These calculated values have been blurred a little, so none is exact

Formula	System	Functional	Result
baddeleyite-type HfO2	Y on Hf's site next to interstitial H	approximate HSE06	+1/0 level relative to the VBM 1.21 eV
SiC	Te on Si moving with a neighbouring V_Si, q = +1, 4H, unpaired electrons: 1	approximate r2SCAN	rate-limiting migration barrier (within the (0 0 1) plane) 5.98 eV